NaCl-type TbAs(100) on an orthorhombic ScSi(111) substrate, coincidence cell 2 | ML-r2SCAN+rVV10 (remark: this method failed a lab check) | interfacial work of separation: 1.3 J m⁻²
orthorhombic Bi2MoO6(100) on a β-SiB3(110) substrate | ML-r2SCAN+rVV10 (remark: this method failed a lab check) | interfacial work of separation: 2.4 J m⁻²
hexagonal Ru(0001) on a tetragonal InGaSb2(100) [zincblende (110)] substrate | ML-r2SCAN+rVV10 (remark: this method failed a lab check) | interfacial work of separation: 2.5 J m⁻²
Pm-3m HoRh(110) on Fm-3m RbCl(110), fit 4 | ML-r2SCAN+rVV10 (remark: this method failed a lab check) | interfacial work of separation: 0.6 J m⁻²